Estimated by a model fitted to DFT

ML-predicted r2SCAN+rVV10 run on orthorhombic SrCaSi(100)/orthorhombic ScAlN2(100) [wurtzite (11-20)] interface finished: W_sep = 1.01 J m⁻²